Values estimated by a neural network for possibly hypothetical materials

ML-HSE06 predicts that PdReBr6 (space group C2/m) has an estimated band gap of 1.7 eV.

ML-r²SCAN+rVV10 predicts that Fm-3m ZrN(100) on C2/m TaAs2(10-1), fit 4 (remark: this method failed a lab check) has a work of separation of 1.7 J/m2.